Estimates, from a fitted model

# ML-estimated thermal conductivity κ [W m⁻¹ K⁻¹]; ML-estimated Young's modulus [GPa]; ML-estimated volume per atom [Å³]
K3VTe4 is 0.75 13.7 37
MgGeP2 is 21.5 87 22
Mg2SiAs4 is 2.45 72 22
NaLuEr3Bi3O11 is 1.12 111 14.7
Rb2Ni12As7 is 7.8 121 14.7
CuSi3P4 is 9.9 135 18.1
AgSiSe2 is 0.70 35.8 24
Ge0.14Pb0.86Se is 0.92 61 28
Ba3Rb2F8 is 1.76 47.2 21
Cs2LiNbSe4 is 0.73 17.2 35
Ag2MgGaCl7 is 0.417 20.3 25
Rb2Zn2TeO6 [C2/m] is 1.71 74 15.6
GaSnSe is 6.9 47.8 27
BaBi2Os2 is 3.88 74 26
Y2Hf2S7 is 1.12 102 22
K2Ni3O2 is 9.8 45.3 19.3
ZrGeF6 is 1.49 55 14.3
In2Rh is 31.5 129 19.4
Be3As1.42P0.58 is 12.4 144 13.8
Ta2PtSe6 is 5.3 59 22
AlTl3Se3 is 0.394 23.9 29
Cu3NbS2.47Se1.53 is 2.84 65 21
KMg10AsP6 is 2.95 79 22
AgLaTeO is 1.68 74 22